Surrogate-model predictions

ML-estimated HSE06 predicts that a P dopant on a Si site paired with an As dopant on a Si site in zinc-blende SiC has an E$_{b}$ (energy cost of separating the pair) for neutral pair from neutral constituents of -0.49 eV.

surrogate HSE06 predicts that a Ti dopant on a Zr site paired with an Al dopant on a Zr site in zircon-type ZrSiO$_{4}$ has an E$_{b}$ (energy cost of separating the pair) for p-type limit, E$_{F}$ = E$_{v}$ of -0.05 eV.

ML-estimated HSE06 predicts that C on Si's site next to P on O's site in alpha-quartz SiO2 (P3221) has an E$_{b}$ (energy cost of separating the pair) for neutral pair from neutral constituents of 2.15 eV.

surrogate HSE06 gives N on Si's site next to interstitial Cu in diamond cubic Si (Fd-3m) an E$_{b}$ (energy cost of separating the pair) for neutral pair from neutral constituents of 1.62 eV.

ML-predicted HSE06 predicts that interstitial N paired with a La dopant on an In site in InP (remark: shallow levels aren't counted) has an ε(1+/0) − E$_{v}$ of 0.56 eV.

ML-estimated HSE06 predicts that interstitial Li paired with interstitial Be in β-Ga$_{2}$O$_{3}$ has an E$_{b}$ (energy cost of separating the pair) for neutral pair from neutral constituents of 0.31 eV.

surrogate HSE06 gives interstitial Li paired with a Cd dopant on an Al site in AlN an E$_{b}$ (energy cost of separating the pair) for neutral pair from neutral constituents of 5.51 eV.

ML-predicted HSE06 predicts that an Y dopant on a Si site paired with a P dopant on a Si site in β-Si$_{3}$N$_{4}$ has an E$_{b}$ (energy cost of separating the pair) for P$_{\mathrm{Si}}^{•}$ + Y$_{\mathrm{Si}}$′ -> (P$_{\mathrm{Si}}$-Y$_{\mathrm{Si}}$)$^{×}$ of 0.97 eV.